These calculated values have been blurred a little, so none is exact

Formula; System; Method; Remark; Result
baddeleyite-type HfO₂; complex formed by a N dopant on an O site and a Ba dopant on a Hf site; approximate hybrid DFT (HSE06); the host may rearrange around Ba_Hf–N_O(+3); E_CBM - E(+3/+2) 4.55 eV
4H-SiC; complex formed by a C interstitial and a Sc dopant on a Si site; approximate hybrid DFT (HSE06); -; E_CBM - E(0/-1) 1.18 eV